A fitted model's guesses for materials that may not exist:

When the CuZn (110)/1L-ZrSe2 contact is calculated with ML-r2SCAN+rVV10 with HSE06 band edges (remark: this method failed a lab check), the E_c − E_F at the interface is 0.24 eV.
When the Zn (0001)/1L-α-In2Se3 (octahedral In down) contact is calculated with ML-r2SCAN+rVV10 with HSE06 band edges (remark: this method failed a lab check), the E_c − E_F at the interface is -0.52 eV.
When the TiTe2/1L-ZrNCl contact is calculated with ML-r2SCAN+rVV10 with HSE06 band edges (remark: this method failed a lab check), the E_c − E_F at the interface is 0.38 eV.
When the TaSe2/1L-GaTe contact is calculated with ML-r2SCAN+rVV10 with HSE06 band edges (remark: this method failed a lab check), the E_c − E_F at the interface is 1.66 eV.
When monolayer SnS on Ni(110) is calculated with ML-r2SCAN+rVV10 with HSE06 band edges (remark: this method failed a lab check), the E_c − E_F at the interface is 0.73 eV.
We ran ML-r2SCAN+rVV10 with HSE06 band edges on the Cd (10-10)/1L-InSe contact (remark: this method failed a lab check) and found that its E_c − E_F at the interface is 0.14 eV.
We ran ML-r2SCAN+rVV10 with HSE06 band edges on monolayer InSe on Sc(0001) (remark: this method failed a lab check) and found that its E_c − E_F at the interface is 0.91 eV.
We ran ML-r2SCAN+rVV10 with HSE06 band edges on the HfTe2/1L-WSe2 contact (remark: this method failed a lab check) and found that its E_c − E_F at the interface is 1.35 eV.